Surrogate-model predictions

At the ML-predicted HSE06 level, C on P's site next to N on P's site in zinc-blende GaP (F-43m) shows a pairing energy (isolated defects minus complex) for EF at the CBM of -0.04 eV.

According to ML-predicted r2SCAN, H migration by the interstitial mechanism in InP (F-43m) (zinc-blende, charge -1) has a migration barrier of 1.09 eV.

According to estimated HSE06, the K-K pair (K_Ga–K_i) in monoclinic Ga2O3 (remark: shallow levels aren't counted) has an E(-/0) - E_VBM of 1.2 eV.

According to estimated HSE06, Hf on Ga's site next to N on Ga's site in wurtzite GaN (P63mc) has a pairing energy (isolated defects minus complex) for Hf_Ga^{+} + N_Ga^{+} -> (Hf_Ga–N_Ga)^{2+} of 0.05 eV.

At the ML-predicted HSE06 level, the Be-Zr pair (Be_In–Zr_In) in bixbyite In2O3 (remark: shallow levels aren't counted) shows an E(0/+) - E_VBM of 0.82 eV.

According to ML-estimated r2SCAN, Ru diffusing interstitially in wurtzite ZnO (P63mc) (3+ charge state) has a migration barrier of 1.31 eV.

At the surrogate HSE06 level, the F-Nb pair (F_As–Nb_B) in c-BAs shows a pairing energy (isolated defects minus complex) for EF at the VBM of 0.5 eV.

According to ML-predicted HSE06, the B-Sr pair (B_Hf–Sr_Hf) in monoclinic HfO2 (remark: shallow levels aren't counted) has an E(-/0) - E_VBM of 0.85 eV.

According to ML-HSE06, the Cl-Ge pair (Cl_C–Ge_C) in C (Fd-3m) has a pairing energy (isolated defects minus complex) for neutral defects of 0.55 eV.

At the estimated HSE06 level, the N-Cl pair (N_O–Cl_i) in hexagonal GeO2 shows a pairing energy (isolated defects minus complex) for EF at the CBM of -0.15 eV.

At the surrogate HSE06 level, Hf on Ga's site next to Na on Zn's site in InGaZnO4 (P2/m) (an ordered alloy) shows a pairing energy (isolated defects minus complex) for Hf_Ga^{+} + Na_Zn^{-} -> (Hf_Ga–Na_Zn)^{0} of 0.47 eV.

At the ML-r2SCAN level, diffusion of Ga-site Ni via Ga vacancies in zincblende GaSb (F-43m) (neutral charge state) shows a migration barrier of 1.45 eV.

According to ML-predicted HSE06, Si on Al's site next to interstitial Ni in wurtzite AlN (P63mc) has a pairing energy (isolated defects minus complex) for neutral defects of 1.05 eV.

At the surrogate HSE06 level, P on Si's site next to Pd on Si's site in diamond cubic Si (Fd-3m) shows a pairing energy (isolated defects minus complex) for EF at the VBM of 0.14 eV.

At the ML-estimated HSE06 level, the Ag-Ca pair (Ag_Zr–Ca_Zr) in monoclinic ZrO2 (remark: shallow levels aren't counted) shows an E(-/0) - E_VBM of 0.86 eV.

At the ML-HSE06 level, the Co-H pair (Co_i–H_i) in ordered Hf0.5Zr0.5O2 (Pc) (compositionally ordered alloy) shows a pairing energy (isolated defects minus complex) for Co_i^{+} + H_i^{-} -> (Co_i–H_i)^{0} of 0.54 eV.